crystal; space group; functional; rigidity modulus [GPa]
K4Mg2TiGaCoAs5; P2_1, monoclinic; ML-r2SCAN; 16.6
K4BaNb5O15; C2/m; ML-r2SCAN; 114
OsCl2; P63/mmc; ML-r2SCAN; 15.6
Y2CoWN4; Fddd, orthorhombic; ML-r2SCAN; 97